Surrogate-model predictions for materials that may not exist (not simulated directly).

Task: estimate the ML-r2SCAN result for iron aluminum silicide (FeAlSi2) (Cmce).
Answer: incompressibility 154 GPa

Q: What does ML-r2SCAN give for the (0001) face of Y10IrGa3 intermetallic (P63/mmc)?
A: The work function is 2.9 eV.

Q: What does ML-r²SCAN+rVV10 with HSE06 band edges give for boron subarsenide (10-11) (R-3m) deposited on barium stannate (100) (Pm-3m)?
A: The valence band step from BaSnO3 to B6As is 1.5 eV.

Task: estimate the ML-r2SCAN result for vanadium germanide (VGe8) (C2/m).
Answer: shear modulus μ 54 GPa

Task: estimate the ML-r²SCAN+rVV10 result for the (21-30) face of Sc5CuBi3 intermetallic (P63/mcm).
Answer: specific surface energy 1.1 J/m²

Q: What does ML-r2SCAN give for a neutral N vacancy in ZnGa2GeN4 (Pc) (N-rich)?
A: The defect formation enthalpy ΔHf is 3.4 eV.

Task: estimate the ML-r2SCAN result for SrNiPdSeO8 (P-1).
Answer: hole effective mass 6 m_e

Q: What does ML-r²SCAN+rVV10 give for a neutral P vacancy in P2S3 (Pnma) (P-rich)?
A: The defect formation enthalpy ΔHf is 1.0 eV.

Task: estimate the ML-r2SCAN result for IrTl on amorphous HfSiO4 with 7 O/nm² between them (remark: a learned potential made the glass; this method failed a lab check).
Answer: WF_eff 5.1 eV

Q: What does ML-r²SCAN+rVV10 with HSE06 band edges give for lead bromide (101) (Pnma) deposited on Ba2HfS4 (001) (I4/mmm)?
A: The valence band step from Ba2HfS4 to PbBr2 is -1.1 eV.

Q: What does ML-HSE06 give for N on O's site in GaAl3O6 (R-3) (remark: further charges may be stable)?
A: The (0/-) level relative to the valence band maximum is 2.7 eV.

Task: estimate the ML-r²SCAN+rVV10 result for melt-quenched amorphous Ge47Te32S21 (remark: a learned potential made the glass).
Answer: formation energy per atom (E_form) 0.0 eV per atom

Q: What does ML-r2SCAN give for Ti3Ni12Bi intermetallic (Im-3m)?
A: The shear modulus μ is 88 GPa.

Q: What does ML-r²SCAN+rVV10 give for the gadolinium niobate (010) (C2/c)/gallium phosphide (110) (F-43m) interface (remark: this method failed a lab check)?
A: The work of separation (WoS) is 0.6 J/m².

Task: estimate the ML-r²SCAN+rVV10 result for amorphous Al65Co35 oxide (remark: a learned potential made the glass).
Answer: formation energy per atom (E_form) -2.8 eV per atom

Task: estimate the ML-r²SCAN+rVV10 with HSE06 band edges result for neodymium monoselenide (100) (Fm-3m) deposited on gallium fluoride (11-20) (R-3c) (remark: this method failed a lab check; 4f levels left out).
Answer: Schottky barrier height for electrons 0.6 eV

Task: estimate the ML-r2SCAN result for La2Rh2Ga (C2/c).
Answer: enthalpy of formation -0.8 eV per atom

Task: estimate the ML-HSE06 + spin-orbit coupling result for In0.0625Al0.6875Ga0.25As0.1875Sb0.8125/Al0.5625Ga0.4375As0.5Sb0.5 on InAs(110) (remark: this method failed a lab check).
Answer: conduction band step from In0.0625Al0.6875Ga0.25As0.1875Sb0.8125 to Al0.5625Ga0.4375As0.5Sb0.5 -0.4 eV

Task: estimate the ML model of a dielectric-dependent hybrid + spin-orbit coupling result for BaSnO3/SrZrO3 on K0.5Ag0.5TaO3(001) (remark: this method failed a lab check).
Answer: valence band step from SrZrO3 to BaSnO3 -0.2 eV

Task: estimate the ML-r²SCAN and r²SCAN+rVV10 result for Ca4Te3Se (P2/c).
Answer: ε(0) 12

Task: estimate the ML-r2SCAN result for Ca2Ti (C2/m).
Answer: incompressibility 24 GPa

Q: What does ML-r²SCAN+rVV10 give for melt-quenched amorphous S40Te38Ge17As5 (remark: a learned potential made the glass)?
A: The dens. is 4.1 g/cc.

Task: estimate the ML-r²SCAN+rVV10 result for titanium nitride (001) on barium sulfate (001) (remark: this method failed a lab check).
Answer: interfacial cleavage energy 0.5 J/m²

Task: estimate the ML-r²SCAN+rVV10 result for V2H4Cl6O (Pc).
Answer: hole effective mass 25 m_e

Q: What does ML-r2SCAN give for palladium copper telluride (PdCu2Te) (I4/mmm)?
A: The predicted Eg is 0.0 eV.

Q: What does ML-r2SCAN give for ordered NaTa0.5Nb0.5O2 (P-3m1)?
A: The optical dielectric constant calculated with r2SCAN is 7.3.

Task: estimate the ML-r²SCAN+rVV10 with HSE06 band edges result for yttrium monoselenide (100) (Fm-3m) deposited on zinc pyrovanadate (110) (C2/m) (remark: this method failed a lab check).
Answer: Schottky barrier height for electrons 0.3 eV

Q: What does ML-r2SCAN give for Sr9Zn9In10Sn3Pb6 (Imm2)?
A: The electron-phonon resistivity at 300 K is 66 micro-ohm cm.

Q: What does ML-r2SCAN give for SrSnAsP (I-42d)?
A: The enthalpy of formation is -0.7 eV per atom.

Task: estimate the ML-r2SCAN result for a W3Al/a-Al2O3 gate stack (remark: a learned potential made the glass).
Answer: unrelaxed work of separation 2.0 J/m²

Task: estimate the ML-r2SCAN result for the (130) face of HfIn2 intermetallic (Pnnm).
Answer: specific surface energy 1.1 J/m²

Task: estimate the ML-r²SCAN+U result for SnV2O6 (Cm).
Answer: shear modulus μ 74 GPa